Estimated by a model fitted to DFT

surrogate r2SCAN predicts that mobile interstitial Ga in the +1 charge state in SnO2 [P42/mnm] (rutile) has a hopping barrier for long-range diffusion of 0.79 eV.
ML-predicted HSE06 predicts that Re(C) diffusing via V(C) [-1] in SiC (4H) has an activation energy for migration of 4.36 eV.
estimated r2SCAN predicts that C(O) diffusing via V(O) in charge state -2 in La2O3 [P-3m1] (hexagonal) has a migration enthalpy of 2.16 eV.
ML-predicted r2SCAN predicts that the interstitial Ru atom, q = +4 in ZrO2 [P42/nmc] (tetragonal) has a migration energy of 2.74 eV.
surrogate r2SCAN gives As migration by the vacancy mechanism in SiO2 [P3221] (α-quartz, on O's site, paired with a vacancy of O, charge -1) a migration barrier of 4.63 eV.
ML-predicted HSE06 gives Y-site B with an adjacent Y vacancy with charge -3 in rhombohedral YOF a rate-limiting migration barrier of 2.48 eV.
ML-r2SCAN predicts that vacancy-mediated Ta_Cd (V_Cd partner) [-2] in CdTe (zinc-blende) has a diffusion barrier of 1.4 eV.
estimated r2SCAN predicts that Ge migration by the interstitial mechanism in BN [F-43m] (zinc-blende, charge +1) has a diffusion barrier of 2.14 eV.
estimated HSE06 gives the Pd_Ge–V_Ge complex with charge +2 in Ge [Fd-3m] (diamond-cubic) a migration enthalpy of 1.24 eV.
estimated r2SCAN predicts that the interstitial Ga atom with charge +1 in Y3Al5O12 [Ia-3d] (garnet) has a long-range migration barrier of 0.61 eV.
ML-HSE06 gives sulfur migration by the interstitial mechanism in GaP [F-43m] (zinc-blende, charge -2) an energy barrier for diffusion (excluding formation) of 1.18 eV.
ML-predicted r2SCAN predicts that interstitial As diffusion in C [Fd-3m] (diamond-cubic, charge -1) has a migration enthalpy of 5.17 eV.
estimated r2SCAN gives Cl migration by the vacancy mechanism in InP [F-43m] (zinc-blende, on P's site, paired with a vacancy of P, charge +1) a migration energy of 2.2 eV.
ML-r2SCAN gives C on Ni moving with a neighbouring V_Ni in orthorhombic NiSi a hopping barrier for long-range diffusion of 2.04 eV.
ML-predicted r2SCAN gives As in interstitial configuration in the +1 charge state in rutile GeO2 a migration energy of 0.77 eV.
surrogate r2SCAN predicts that migration of interstitial tantalum in CaF2 [Fm-3m] (fluorite-type, charge +5) has a long-range migration barrier of 3.21 eV.